CrHfNbO6 in P4_2nm, tetragonal; ML-r2SCAN+U; m_h* (∥ c): 12.6 m_0
Ca2MgNiO4 in P3m1; ML-r2SCAN meta-GGA; m_h* (∥ c): 7.5 m_0
Cs2DyTaGeI12 in P-4m2, tetragonal; ML-r2SCAN+rVV10; m_h* (∥ c): 2.48 m_0
Mg2NbBO6 in Pnma, orthorhombic; ML-r2SCAN meta-GGA; m_h* (∥ c): 4.9 m_0
KCaFeO3 in Cmce, orthorhombic; ML-r2SCAN+U; m_h* (∥ c): 7.8 m_0
melilite-type Ca2ZnGe2O7; ML-r2SCAN meta-GGA; m_h* (∥ c): 4.1 m_0
NaSH in Aem2, orthorhombic; ML-r2SCAN+rVV10; m_h* (∥ c): 2.60 m_0
K2OSeBr4 in Pmm2, orthorhombic; ML-r2SCAN+rVV10; m_h* (∥ c): 3.4 m_0
CsBr3 in R-3m; ML-r2SCAN+rVV10; m_h* (∥ c): 1.43 m_0
TlScP2S6 in Fdd2, orthorhombic; ML-r2SCAN+rVV10; m_h* (∥ c): 3.5 m_0
Cs3NaInAgBr12 in P-1, triclinic; ML-r2SCAN+rVV10; m_h* (∥ c): 2.67 m_0
(NH4)2Mn(NH3)Cl5 in Pnma, orthorhombic; ML-r2SCAN+U+rVV10; m_h* (∥ c): 2.61 m_0
TlNaCdSe2 in I-4m2, tetragonal; ML-r2SCAN+rVV10; m_h* (∥ c): 0.56 m_0
HfSeS in R-3m, rhombohedral; ML-r2SCAN+rVV10; m_h* (∥ c): 0.59 m_0
KYVCl6 in P-31c; ML-r2SCAN+U+rVV10; m_h* (∥ c): 44 m_0
CeCuO3 in P4/mbm, tetragonal; ML-r2SCAN meta-GGA; m_h* (∥ c): 1.66 m_0
Sn2Se3S in Pmn21; ML-r2SCAN+rVV10; m_h* (∥ c): 1.57 m_0
SrBe21Cu7O29 in Cm, monoclinic; ML-r2SCAN+U; m_h* (∥ c): 7.3 m_0
K3TaTe3Se in R3m, rhombohedral; ML-r2SCAN+rVV10; m_h* (∥ c): 1.07 m_0
Tl2MoO3 in Pnma; ML-r2SCAN meta-GGA; m_h* (∥ c): 2.12 m_0
K6LiZn3Br15 in P21; ML-r2SCAN+rVV10; m_h* (∥ c): 5.8 m_0
RbPbInCl6 in P-31c, trigonal; ML-r2SCAN+rVV10; m_h* (∥ c): 35 m_0
Hf2O3 in R-3, rhombohedral; ML-r2SCAN meta-GGA; m_h* (∥ c): 1.43 m_0
LiB6C in Amm2; ML-r2SCAN meta-GGA; m_h* (∥ c): 0.45 m_0
Cd8Be8O15S in C2, monoclinic; ML-r2SCAN meta-GGA; m_h* (∥ c): 3.1 m_0
La2GeMnO6 in R-3; ML-r2SCAN+U; m_h* (∥ c): 2.37 m_0
Ba3SO5Br2 in Cmcm, orthorhombic; ML-r2SCAN meta-GGA; m_h* (∥ c): 3.5 m_0
Sc5V2Bi10Rh10W3 in Cm, monoclinic; ML-r2SCAN meta-GGA; m_h* (∥ c): 1.34 m_0
AgSH in Aem2, orthorhombic; ML-r2SCAN+rVV10; m_h* (∥ c): 0.71 m_0
AgKAl2Te4 in I-42m; ML-r2SCAN+rVV10; m_h* (∥ c): 1.36 m_0
RbSeH in R3m, rhombohedral; ML-r2SCAN+rVV10; m_h* (∥ c): 3.3 m_0
GaRuF6 in R-3, rhombohedral; ML-r2SCAN+U; m_h* (∥ c): 17.8 m_0